Machine-learning estimates, not calculations

Formula  Symmetry  System  Theory  Pairing energy for Cd(C)⁻ + Cᵢ⁺ ⇌ (Cd(C)–Cᵢ)⁰ (energy released on pairing) [eV]
4H-SiC  P63mc  Cd on C's site next to interstitial C  ML-predicted HSE06  3.03